At the ML-r2SCAN meta-GGA level, an YNi/diamond(001) stack shows a specific interfacial energy of 2.87 J m⁻². According to ML-r2SCAN meta-GGA, RhRu₃MgNa₆F₂₄ (#186) has a me* of 38 m_e. At the ML-r2SCAN with HSE06's shift level, amorphous As32S68 (remark: a learned potential made the glass; this method failed a lab check) shows a predicted Tauc bandgap Eg of 2.18 eV. According to ML-r2SCAN on a learned potential's paths, oxygen vacancy diffusion in dysprosia (Dy₂O₃) (#114) (ion charge: -2, path: the easiest) has a diffusion barrier of 0.53 eV. At the ML-HSE06 hybrid DFT level, the calcium magnesium beryllium nitride Ca₃MgBe₂₆N₂₀ (#105) shows a predicted band gap of 3.70 eV. According to an ML model of a learned potential, amorphous Ge17Si10Sb8Se37S28 has a mass density ρm of 3.42 g/cm³. According to ML-r2SCAN+rVV10, the (110) facet of calcium lead sulfide CaPb₄S₅ (#139) (from the bulk band edges) has an ionization potential of 4.34 eV. According to ML-r2SCAN meta-GGA, the (111) surface of Ti5VZn4 (P4/mmm) has a work function φ of 3.91 eV. According to ML-r2SCAN meta-GGA, the (100) surface of Ti8In2N7 (P4/mmm) has a specific surface energy of 1.36 J m⁻². According to ML-r2SCAN meta-GGA, BaCo on amorphous Al2O3 (remark: a learned potential made the glass) has a work of separation W_sep without relaxation of 1.94 J m⁻². According to ML-r2SCAN+rVV10 with HSE06 band edges, a Cu₃Al(100) [Pmmn] contact to Bi₂Te₂S(0001) [R3̄m] (remark: this method failed a lab check) has a barrier height ΦBn of -0.76 eV. At the ML-r2SCAN with hybrid band edges level, amorphous P0.8Y0.2O2.3 on 4H-SiC (remark: a learned potential made the glass; this method failed a lab check) shows an electron barrier from 4H-SiC into P₀.₈Y₀.₂O₂.₃ of 4.23 eV. According to ML-r2SCAN meta-GGA, ordered RhGe₀.₅Si₀.₅ (#225) has a formation energy from the elements of -0.43 eV atom⁻¹. At the ML-r2SCAN meta-GGA level, the (100) surface of Y2C3 (I-43d) shows a work function φ of 2.79 eV. According to ML-r2SCAN+rVV10, the potassium bismuth sulfide K₃BiS (#8) has a bulk elastic modulus of 15.0 GPa. According to ML-HSE06 + spin-orbit coupling, Zn₀.₈₁₂₅Cd₀.₁₈₇₅S₀.₆₂₅Se₀.₃₇₅/Mg₀.₈₇₅Hg₀.₁₂₅S, pseudomorphic on Zn₀.₅₇₅Cd₀.₄₂₅Se(001) (remark: this method failed a lab check) has an electron barrier from Zn₀.₈₁₂₅Cd₀.₁₈₇₅S₀.₆₂₅Se₀.₃₇₅ into Hg₀.₁₂₅Mg₀.₈₇₅S of 0.16 eV.